AuSi$_3$V$_4$ (space group P2/c, no. 13) was studied in ML-DFT (r2SCAN), where its estimated band gap E$_g$ equals 0.00 eV.
MnH2Br6 (space group C2/c) was studied in ML-r²SCAN+U+rVV10, where its formation energy equals -0.45 eV atom⁻¹.
The (10$\bar{1}$) facet of sodium aluminum tetrafluoride (space group P2$_1$/c, no. 14) (from the bulk band edges) was studied in ML-hybrid DFT (HSE06), where its ionisation energy equals 10.99 eV.
Within ML-r²SCAN+rVV10 with HSE06 band edges, Cr(110)/BaWO$_4$(001) is found to have an n-type SBH of 1.50 eV.